Properties predicted by machine learning for real and hypothetical materials

formula  space group  system  functional  remark  result
LiBeP  P4/nmm  O replacing P (O_P)  ML-r²SCAN with HSE06 band edges  further charges may be stable  donor level (1+/0) above Ev 1.6 eV
crystalline Re3HfC4 on amorphous SiO2  -  -  ML-DFT (r2SCAN)  a learned potential made the glass; this method failed a lab check  effective work function (EWF) 4.1 eV
bilayer CoI2  -  -  ML-r²SCAN+rVV10  this method failed a lab check  separation work 0.22 J/m2
Ti2Ga2N  P-3m1  (0001) surface  ML-RPBE  -  H adsorption energy (RPBE) 0.0 eV